Source of all values: a machine-learned model estimating the named method's output, not calculations or measurements. Some random noise has been added.

Note that the ML-estimated HSE binding energy (positive = bound) for neutral defects for the Al-Au pair (Al<sub>i</sub>–Au<sub>i</sub>) in h-boron nitride (P6<sub>3</sub>/mmc) is 3.6 eV.
Using ML-estimated HSE, we find that the binding energy Eb for neutral pair from neutral constituents (positive means attraction) for the (W_i + Ba_Ga) complex in beta-gallium oxide is 4.6 eV.
Density functional theory with ML-estimated HSE puts the binding energy E_b (positive means attraction) for neutral defects for the complex formed by bismuth at the tin position and rhenium at the tin position in cassiterite (tin(IV) oxide) at 2.9 eV.
With ML-estimated HSE, the binding energy (positive if they attract) (between neutral defects) for a defect pair of a substitutional Pd impurity at the Ga site and a Ni interstitial defect in wurtzite gallium(III) nitride (P63mc) is about 2.7 eV.
ML-estimated HSE | a pair made of a substitutional tellurium impurity at the oxygen site and a substitutional antimony impurity at the oxygen site in fluorite CeO2 | binding energy (positive if they attract) (between neutral defects) | 0.7 eV
Here the association energy (isolated defects minus complex) for neutral pair from neutral constituents for an As dopant on a Sc site complexed with a Ca dopant on a Sc site (AsSc–CaSc) in C-type scandium sesquioxide is given by ML-estimated HSE as 4.47 eV.
Next is carbon replacing boron next to a palladium interstitial defect (C(B)–Pd(i)) in B1 N1 (F-43m, No. 216), where ML-estimated HSE puts the pair binding energy for neutral defects (> 0 is attractive) at 2.60 eV.
The predicted complex binding energy (neutral defects, > 0 is attractive) for Bi on C's site next to Ti on Si's site in 3C-SiC (F-43m), using ML-estimated HSE, is 1.28 eV.
